Neural-network predictions:

ML-r2SCAN with HSE06 band edges run on MgBiAsO5 (P21/c), O-site vacancy (V_O), at the allowed chemical potentials that minimize its formation energy (remark: further charges may be stable) finished: formation energy with Fermi level in mid gap = 1.07 eV
ML-r2SCAN with HSE06 band edges run on LuNbO4 (C2/c), interstitial H, in the growth that favours it most (remark: further charges may be stable) finished: formation energy with Fermi level in mid gap = 0.76 eV
ML-r2SCAN with HSE06 band edges run on VCuAgO3 (Cc), Cu antisite on the Ag site (Cu_Ag), at the allowed chemical potentials that minimize its formation energy (remark: further charges may be stable) finished: formation energy with Fermi level in mid gap = 0.21 eV
ML-r2SCAN with HSE06 band edges run on Al2MgBa2P4 (C2/m), Mg antisite on the Al site (Mg_Al), at the allowed chemical potentials that minimize its formation energy (remark: further charges may be stable) finished: formation energy with Fermi level in mid gap = 0.16 eV
ML-r2SCAN with HSE06 band edges run on Zn3Se2S (Cc), Li on Zn's site, in the growth that favours it most (remark: further charges may be stable) finished: formation energy with Fermi level in mid gap = -0.07 eV
ML-r2SCAN with HSE06 band edges run on Ta3Bi7O18 (P1), Cd incorporated on the Bi sublattice (Cd_Bi), at the allowed chemical potentials that minimize its formation energy (remark: further charges may be stable) finished: formation energy with Fermi level in mid gap = 0.37 eV
ML-r2SCAN with HSE06 band edges run on Y4BaSi5O17 (P21/m), H interstitial defect (H_i), at the allowed chemical potentials that minimize its formation energy (remark: further charges may be stable) finished: formation energy with Fermi level in mid gap = 1.16 eV
an ML model of the study of a defect (r2SCAN, against HSE06's band edges) run on Y2Ba3O6 (I4/mmm), Zr incorporated on the Y sublattice (Zr_Y) (remark: further charges may be stable) finished: defect's formation energy in mid-gap, under the growth that favours it = -1.40 eV
an ML model of the study of a defect (r2SCAN+rVV10, against HSE06's band edges) run on Ca4Bi2O (I4/mmm), interstitial H (remark: further charges may be stable) finished: defect's formation energy in mid-gap, under the growth that favours it = 1.19 eV
ML-r2SCAN+rVV10 with HSE06 band edges run on ScAgS2 (R-3m), Sc-site vacancy (V_Sc), at the allowed chemical potentials that minimize its formation energy (remark: further charges may be stable) finished: formation energy with Fermi level in mid gap = 1.39 eV
ML-r2SCAN+rVV10 with HSE06 band edges run on Mg2BP2N (Pm), O incorporated on the P sublattice (O_P), at the allowed chemical potentials that minimize its formation energy (remark: further charges may be stable) finished: formation energy with Fermi level in mid gap = 2.71 eV
ML-r2SCAN with HSE06 band edges run on yttrium tantalate (YTaO4) (C2/c), Er incorporated on the Y sublattice (Er_Y), at the allowed chemical potentials that minimize its formation energy (remark: further charges may be stable) finished: formation energy with Fermi level in mid gap = 0.04 eV
ML-r2SCAN+rVV10 with HSE06 band edges run on stannite-type SnCdCu2Te4, N incorporated on the Te sublattice (N_Te), at the allowed chemical potentials that minimize its formation energy (remark: further charges may be stable) finished: formation energy with Fermi level in mid gap = 2.99 eV
ML-r2SCAN with HSE06 band edges run on ScTaO4 (P2/c), Cr on Sc's site, in the growth that favours it most (remark: further charges may be stable) finished: formation energy with Fermi level in mid gap = 0.02 eV
ML-r2SCAN with HSE06 band edges run on triclinic CaGe2O5, Cl incorporated on the O sublattice (Cl_O), at the allowed chemical potentials that minimize its formation energy (remark: further charges may be stable) finished: formation energy with Fermi level in mid gap = 1.59 eV
ML-r2SCAN with HSE06 band edges run on Cr3KSe3 (P63/m), Se-site vacancy (V_Se), at the allowed chemical potentials that minimize its formation energy (remark: further charges may be stable) finished: formation energy with Fermi level in mid gap = 1.84 eV
ML-r2SCAN with HSE06 band edges run on MgSr2TeO6 (C2/m), La incorporated on the Sr sublattice (La_Sr), at the allowed chemical potentials that minimize its formation energy (remark: further charges may be stable) finished: formation energy with Fermi level in mid gap = -0.36 eV
an ML model of the study of a defect (r2SCAN, against HSE06's band edges) run on Ba2YSbO6 (Fm-3m), interstitial H (remark: further charges may be stable) finished: defect's formation energy in mid-gap, under the growth that favours it = 1.50 eV
ML-r2SCAN with HSE06 band edges run on CaAl3ZnGaS8 (I-4c2), Ca on Al's site, in the growth that favours it most (remark: further charges may be stable) finished: formation energy with Fermi level in mid gap = 1.31 eV
ML-r2SCAN with HSE06 band edges run on ruthenium diphosphide (RuP2) (Pnnm), Se incorporated on the P sublattice (Se_P), at the allowed chemical potentials that minimize its formation energy (remark: further charges may be stable) finished: formation energy with Fermi level in mid gap = 0.22 eV
ML-r2SCAN with HSE06 band edges run on BaZrF6 (Cmme), interstitial H, in the growth that favours it most (remark: further charges may be stable) finished: formation energy with Fermi level in mid gap = 0.67 eV
ML-r2SCAN with HSE06 band edges run on ScFeO3 (C2/m), O interstitial (O_i), at the allowed chemical potentials that minimize its formation energy (remark: further charges may be stable) finished: formation energy with Fermi level in mid gap = 2.14 eV
ML-r2SCAN with HSE06 band edges run on NiBaO2 (Cmcm), Ge incorporated on the O sublattice (Ge_O), at the allowed chemical potentials that minimize its formation energy (remark: further charges may be stable) finished: formation energy with Fermi level in mid gap = 3.91 eV
an ML model of the study of a defect (r2SCAN, against HSE06's band edges, with one trapped carrier's self-interaction removed) run on MoBi2O6 (Aea2), Na interstitial defect (Na_i) (remark: further charges may be stable) finished: defect's formation energy in mid-gap, under the growth that favours it = 0.83 eV